Compound	Symmetry	Case	Theory	Remark	Result
RhLaGe2	Cmcm, no. 63	-	ML-DFT-r2SCAN	-	bulk modulus 107 GPa
Sn5Sb6	R-3m, no. 166	-	ML-DFT-r2SCAN	-	formation energy 0.04 eV/atom
amorphous Al0.6P0.3Si0.1O1.85	-	-	ML-r²SCAN+rVV10	a learned potential made the glass	density 2.69 g/cm³
2L-TaRhTe4	-	-	ML-r²SCAN+rVV10	this method failed a lab check	work of separation 0.356 J/m²
SnAl6Ba2Te12	C2, no. 5	-	ML-r²SCAN and r²SCAN+rVV10	-	static dielectric constant 15.1
PbC4O10	Pnnm	-	ML-r²SCAN+rVV10	-	bulk modulus 28.5 GPa
VCs3O6	C2/m, no. 12	-	ML-r²SCAN+U and HSE06	-	static dielectric constant 8.1
Sc2Te7P2O22	C222	-	ML-DFT-r2SCAN	-	formation energy -1.76 eV/atom
Pd(100) (Fm-3m) deposited on Ge(100) (Fd-3m)	-	-	ML-r²SCAN+rVV10 with HSE06 band edges	this method failed a lab check	electron barrier 0.65 eV
MgHg3S4	I-42m, no. 121	-	ML-G0W0 with spin-orbit coupling	-	estimated band gap 1.38 eV
amorphous La60Si35Y5 oxynitride with 27% N	-	-	ML-DFT-r2SCAN	a learned potential made the glass	formation energy -2.88 eV/atom
Cs2MgF6	I4/mmm	(213) surface, from the bulk band edges	ML-DFT-r2SCAN	-	ionization energy 8.16 eV